Output of a DFT surrogate for possibly hypothetical materials (not simulated directly)

Calculations on SbYOF6 in P-1 with ML-HSE06 yield an estimated band gap of 6.16 eV. With ML-r2SCAN+rVV10, we obtain for a-(Si0.68Hf0.22Ti0.1)O2 (remark: a learned potential made the glass) a formation energy of -3.14 eV/atom. Calculations on the (001) surface of K2BaZn3F12 in I-4m2 with ML-RPBE yield an adsorption energy of N by RPBE of 2.70 eV. With ML-r²SCAN, we obtain for Pt3Sn2Se2 in R-3m a bulk modulus of 84 GPa. Calculations on ScNi on amorphous SiO2 with ML-r²SCAN (remark: a learned potential made the glass; this method failed a lab check) yield an effective work function of 3.38 eV. With ML-HSE06 + spin-orbit coupling, we obtain for the Ga0.1875In0.8125As–Al0.8125Ga0.1875As0.25Sb0.75 heterointerface (substrate: InP(001)) (remark: this method failed a lab check) an electron barrier from the first layer into the second of 1.07 eV. Calculations on the PbTi0.75Hf0.25O3–lead titanate heterointerface (substrate: SrTiO3(001)) with an ML model of a dielectric-dependent hybrid + spin-orbit coupling (remark: this method failed a lab check) yield an electron barrier from the first layer into the second of 0.03 eV. With ML-r²SCAN, we obtain for amorphous Nb48Ti23Sb21Si8 oxide (remark: a learned potential made the glass) a static dielectric constant of 19.7. With ML-r2SCAN+rVV10, we obtain for Ti3Se3S in Cm (remark: without LO-TO splitting) a highest zone-center phonon frequency of 359 cm-1. With ML-r²SCAN, we obtain for the amorphous SiO2/HfO2 interface with 10.9×10¹⁴ cations per cm² (50% Ba, 50% Sm) added as an oxide layer (remark: a learned potential made the glass; this method failed a lab check; the HfO2 is largely crystalline) a threshold shift of -1.003 V. Calculations on AlPt2NdSi in P4/nmm with ML-r²SCAN yield a shear modulus of 41.3 GPa. With ML-r²SCAN, we obtain for Sr2LaPaN4 in Cmc21 a hole mass of 1.31 m_e. Calculations on ordered Sr0.75Ca0.25O in I-43m with ML-r2SCAN, without spin-orbit coupling, averaged at 300 K, over all directions yield a mean hole mass of 1.83 mₑ. Calculations on monolayer phosphorene on Rh(111) with ML-r2SCAN+rVV10 with HSE06 band edges (remark: this method failed a lab check) yield an electron barrier of 0.48 eV. Calculations on a (1-10)-oriented Ga2FeSe3S surface in P1 with ML-r2SCAN+D4 yield a surface energy of 0.56 J/m2. Calculations on Fm-3m neodymium monotelluride (100)/Cc gallium(III) selenide (010) with ML-r2SCAN+rVV10 with HSE06 band edges (remark: this method failed a lab check; 4f levels left out) yield an electron barrier of 0.61 eV.